Throughout this document, values are a machine-learned model's estimates of what the named functional would produce, not calculations or measurements. Some random noise has been added.

Applied to Y(0001)/MoB(112) (α-MoB structure) with 1/3 ML of N between film and substrate (remark: this method has passed no lab check, and failed one on pairs that react), estimated r2SCAN+rVV10 gives the relaxed separation work (lower of the values for leaving the impurity on the film or on the substrate) as 3.09 J/m2.
System: CuAu(101) deposited over N at an areal density of 10.3 nm^-2 on 4H-type SiC(11-20) (remark: not checked against measurements); functional: estimated r2SCAN; work of separation (relaxed separated slabs minus the joined interface, per unit area, with the impurity on its preferred side): 1.43 J/m².
The estimated r2SCAN result for the relaxed work of separation (impurity left on the energetically preferred surface) of the Ag(111)/OsO2(101) (rutile structure) junction incorporating H at 12.3 atoms per nm² (remark: not checked against measurements) is 0.3 J/m2.
The relaxed separation work (lower of the values for leaving the impurity on the film or on the substrate) obtained with estimated r2SCAN+rVV10 for an interface holding 10.4 atoms of H per square nanometre between Ir(111) and Pt-ended PtCoO2(0001) (delafossite structure) (remark: this method has passed no lab check, and failed one on pairs that react) is 3.1 J/m2.
For the relaxed separation work of the Zn(0001)/LiGaO2(100) (β-NaFeO2 structure) interface with 1.1e15 H atoms per square centimetre (remark: not checked against measurements), estimated r2SCAN yields 0.0 J/m².
For Ta(110) on Pd2Si(10-11) (Fe2P structure) with S at a dose of 3.5e14 cm^-2 where the two meet (remark: not checked against measurements), the estimated r2SCAN relaxed separation energy per unit area is 1.32 J/m².
Based on estimated r2SCAN, the film-substrate work of separation (including relaxation, with the impurity remaining on the surface where it is more stable) for WC-ended W2C(110) (ζ-Fe2N structure) coated with Ti(0001), with a sheet density of 8.8e14 Al atoms per cm² at the boundary (remark: not checked against measurements) is estimated at about 4.3 J/m².
The predicted relaxed separation work for NiAl(110) in contact with Ta-ended Ta2B(001) (CuAl2 structure) across an interface containing 3.7 atoms/nm² of Cl (remark: this method has passed no lab check, and failed one on pairs that react), using estimated r2SCAN+rVV10, is about 0.9 J/m².
For Pt(111) on tetragonal zirconia-type HfO2(101) with a sheet density of 4.5e14 F atoms per cm² trapped beneath the film (remark: not checked against measurements), the estimated r2SCAN relaxed adhesion energy (work per area to split the interface, minimized over which surface keeps the impurity) is 1.14 J/m².
In the estimated r2SCAN description of a film of In(101) on MoB2(10-14) (rhombohedral MoB2 structure) with a sheet density of 6.4e14 F atoms per cm² at the interface (remark: not checked against measurements), the work of adhesion (energy per area to part the interface into relaxed surfaces, leaving the impurity where the energy is lower) is 0.7 J/m2.
We consider the Ni(111)/TaN-ended TaN(11-21) (ε-TaN structure) junction incorporating 1.9 atoms of N per square nanometre (remark: not checked against measurements), for which the estimated r2SCAN work of adhesion (energy per area to part the interface into relaxed surfaces, leaving the impurity where the energy is lower) is 3.2 J/m2.
The estimated r2SCAN+rVV10 functional places the film-substrate work of separation (including relaxation, with the impurity remaining on the surface where it is more stable) for the Mg(0001)/V-ended V3Si(001) (A15 structure) interface with 6.4e14 B atoms per square centimetre (remark: this method has passed no lab check, and failed one on pairs that react) at 2.4 J/m².
[estimated r2SCAN+rVV10] The relaxed separation energy per unit area for the Ir(001)/rutile-type RuO2(110) boundary decorated with 1.0e15 atoms/cm² of Ti (remark: this method has passed no lab check, and failed one on pairs that react) is 4.69 J/m².
The interfacial work of separation for Al(111) deposited over O at 11.4 atoms per nm² on rutile-type MgF2(110) (remark: not checked against measurements), according to estimated r2SCAN, is about 0.8 J/m².
The estimated r2SCAN value of the work of separation (relaxed, with the impurity staying on whichever surface gives the lower energy) for the Fe(110)-on-BaO-ended BaTiO3(001) (cubic perovskite structure) interface carrying Cl at a coverage of 0.40 ML (remark: not checked against measurements) is 0.13 J/m².
